amorphous Zr25.4P6.8O67.8
functional: ML-r²SCAN+rVV10
remark: a learned potential made the glass
Young's modulus (Y): 111 GPa

amorphous Hf26.4Sc3.7Ta3.3O66.6
functional: ML-r²SCAN+rVV10
remark: a learned potential made the glass
Young's modulus (Y): 145 GPa